A fitted model's guesses for real and hypothetical materials (not calculations).

[ML-G0W0 with spin-orbit coupling] IrSr5Ra12O20 (I4/m, tetragonal): predicted band-gap energy = 2.27 eV
[ML-r2SCAN+U] Ni5Pd5I12Br18 (P-1): effective mass of holes = 2.31 m_e